Rough figures, taken from calculations and perturbed at random

According to approximate HSE06, the S_O-Si_Hf complex in monoclinic HfO2 (P21/c) (remark: the host may rearrange around S_O–Si_Hf(+8); S_O–Si_Hf(+8) may not be converged; S_O(+8) may not be converged; a level of S_O–Si_Hf may be missing) has a stabilization energy of the pair in S_O(+8) + Si_Hf(0) → S_O–Si_Hf(+8) of 3.26 eV.